These calculated values have been blurred a little, so none is exact.

For migration of the Br interstitial in rhombohedral lanthanum aluminum oxide (charge state -1), the approximate HSE06 hybrid DFT migration barrier (in all three dimensions) is about 1.4 eV.
Q: What is the approximate r2SCAN meta-GGA migration barrier (in all three dimensions) for vacancy-mediated Cl diffusion on the O sublattice in rutile germanium oxide (charge state +1)? A: 5.06 eV.
Question: For migration of the Cu interstitial in tetragonal strontium titanium oxide (charge state +1), what is the migration barrier (in all three dimensions) in approximate HSE06 hybrid DFT? Answer: 1.26 eV.
Q: What is the approximate r2SCAN meta-GGA migration barrier (along [1 0 1]) for migration of the Fe interstitial in monoclinic zirconium oxide (charge state +3, unpaired electrons: 3) (remark: If the spin changes on the way, to 5 unpaired electrons, the barrier in r2SCAN could be as low as 2.87 eV; If the spin changes on the way, to 5 unpaired electrons, the barrier in HSE06 could be as low as 2.59 eV)? A: 3.34 eV.
Approximate r2SCAN meta-GGA | migration of the Ni interstitial in rutile stannic oxide (charge state +2, unpaired electrons: 2) (remark: By the program's test, r2SCAN's top is a crossing of two electronic states, and not a smooth saddle) | migration barrier (along [0 0 1]) | 1.5 eV
For a system consisting of migration of the In interstitial in zircon-type hafnium orthosilicate (charge state +3), the approximate r2SCAN meta-GGA migration barrier (along [0 0 1]) is 0.23 eV.
The value we adopt for the approximate HSE06 hybrid DFT migration barrier (within the (0 0 1) plane) of migration of the P interstitial in wurtzite gallium(III) nitride (charge state +3) is 1.70 eV.
When F migration by the vacancy mechanism in ZrO2 (P21/c, monoclinic, on O's site, paired with a vacancy of O, charge +1) is treated with approximate HSE06 hybrid DFT, the migration barrier (within the (1 0 0) plane) is about 2.87 eV.
We consider migration of the Ag interstitial in wurtzite zinc(II) oxide (charge state +1), for which the approximate r2SCAN meta-GGA migration barrier (within the (0 0 1) plane) is about 0.11 eV.
As for migration of the Cu interstitial in 3C-silicon carbide (charge state +1), the migration barrier (in all three dimensions) with approximate HSE06 hybrid DFT comes out at about 2.18 eV.
Our approximate HSE06 hybrid DFT estimate of the migration barrier (in all three dimensions) for Li migration by the interstitial mechanism in SiC (F-43m, 3C, charge +1) is about 2.3 eV.
The approximate HSE06 hybrid DFT functional places the migration barrier (along [0 0 1]) for Cr migration by the interstitial mechanism in SiO2 (P3221, α-quartz, charge +2, unpaired electrons: 4) at 0.80 eV.
Approximate r2SCAN meta-GGA puts the migration barrier (in all three dimensions) for Na migration by the interstitial mechanism in GaSb (F-43m, zinc-blende, charge +1) at 0.53 eV.
For reference, the approximate HSE06 hybrid DFT migration barrier (along [0 1 0]) for vacancy-mediated S diffusion on the O sublattice in β-gallia (charge state +2) is about 1.91 eV.
If you need the migration barrier (within the (0 0 1) plane) for vacancy-mediated Cl diffusion on the O sublattice in corundum aluminium oxide (charge state +1) (remark: At the highest saddle the closed shell isn't the lowest electronic state), approximate r2SCAN meta-GGA gives about 4.8 eV.
For vacancy-mediated La diffusion on the Ti sublattice in rutile titania (charge state -5) (remark: The guest and the vacancy have formal charges of one sign, so they may repel, and be kept together only by the definition), we find the approximate r2SCAN meta-GGA migration barrier (in all three dimensions) to be about 2.5 eV.
